Predictions of a model fitted to DFT

Within ML-r²SCAN, triclinic Zn2TePt4AuO12 in P1 is found to have an Im ε_inter at ħω = 3 eV of 5.20.
Within ML-r²SCAN, orthorhombic Ru2SmCP in Cmcm is found to have an Im ε_inter at ħω = 3 eV of 15.3.
monoclinic Al15OsCo15B in Cm was studied in ML-r²SCAN, where its Im ε_inter at ħω = 3 eV equals 9.9.
NpAu2Eu2 in I4/mmm was studied in ML-r²SCAN, where its Im ε_inter at ħω = 3 eV equals 6.33.
Within ML-r²SCAN, orthorhombic Rh6HfGe5 in Cmmm is found to have an Im ε_inter at ħω = 3 eV of 16.1.
Ga6Ru in R-3 was studied in ML-r²SCAN, where its Im ε_inter at ħω = 3 eV equals 24.1.
ScFePtZn in F-43m was studied in ML-r²SCAN, where its Im ε_inter at ħω = 3 eV equals 9.5.
Zr2TaNiC in Pnma was studied in ML-r²SCAN, where its Im ε_inter at ħω = 3 eV equals 14.2.
Within ML-r²SCAN, orthorhombic Ga3ZnSc2 in Fmmm is found to have an Im ε_inter at ħω = 3 eV of 17.4.
monoclinic Al2Ba in C2/m was studied in ML-r²SCAN, where its Im ε_inter at ħω = 3 eV equals 14.9.
orthorhombic Zn9Ir2Y3 in Immm was studied in ML-r²SCAN, where its Im ε_inter at ħω = 3 eV equals 9.6.
tetragonal Al4Zn3CuY2 in P-4m2 was studied in ML-r²SCAN, where its Im ε_inter at ħω = 3 eV equals 17.1.
trigonal Ni8Cr10Ta3Sc2Hf in P3m1 was studied in ML-r²SCAN, where its Im ε_inter at ħω = 3 eV equals 20.1.
Within ML-r²SCAN, Li3Cd in I4/mmm is found to have an Im ε_inter at ħω = 3 eV of 2.18.
Within ML-r²SCAN, hexagonal Ni4ZnBaSi2 in P-6m2 is found to have an Im ε_inter at ħω = 3 eV of 7.69.
rhombohedral La4As2Se in R-3m was studied in ML-r2SCAN+rVV10, where its Im ε_inter at ħω = 3 eV equals 8.0.
Y2Mg15Ag2 in R-3m was studied in ML-r²SCAN, where its Im ε_inter at ħω = 3 eV equals 9.0.
MgNi2IrGa in P4/mmm was studied in ML-r²SCAN, where its Im ε_inter at ħω = 3 eV equals 9.0.
Ca4PtAu in P4/mmm was studied in ML-r²SCAN, where its Im ε_inter at ħω = 3 eV equals 2.70.
tetragonal SbCa4Sn15 in P4/mmm was studied in ML-r²SCAN, where its Im ε_inter at ħω = 3 eV equals 7.34.
tetragonal NbScY2O in P4/mmm was studied in ML-r²SCAN, where its Im ε_inter at ħω = 3 eV equals 10.5.
Within ML-r²SCAN, Hf3ZrTi5Cu3 in R-3m is found to have an Im ε_inter at ħω = 3 eV of 13.4.
Within ML-r²SCAN, hexagonal Rh4CN3 in P-6m2 is found to have an Im ε_inter at ħω = 3 eV of 16.4.
rhombohedral Ga2Au4CuLa in R-3m was studied in ML-r²SCAN, where its Im ε_inter at ħω = 3 eV equals 10.7.
monoclinic ZrZnMo3P2Pd7 in C2/m was studied in ML-r²SCAN, where its Im ε_inter at ħω = 3 eV equals 18.4.
Within ML-r²SCAN, monoclinic Al13Pd4 in C2/m is found to have an Im ε_inter at ħω = 3 eV of 18.6.
Within ML-r²SCAN, Ti6SnIn in P4/mmm is found to have an Im ε_inter at ħω = 3 eV of 13.5.
Within ML-r²SCAN, BaScZr2N4 in P2/m is found to have an Im ε_inter at ħω = 3 eV of 5.11.
orthorhombic Sc6LaS8 in Ama2 was studied in ML-r²SCAN, where its Im ε_inter at ħω = 3 eV equals 1.59.
Gd4SbN2Si in P-6m2 was studied in ML-r²SCAN, where its Im ε_inter at ħω = 3 eV equals 9.3.
Th3Pd2Cu in P21/m was studied in ML-r²SCAN, where its Im ε_inter at ħω = 3 eV equals 10.1.
Within ML-r²SCAN, monoclinic Ni3CAs in C2/m is found to have an Im ε_inter at ħω = 3 eV of 11.4.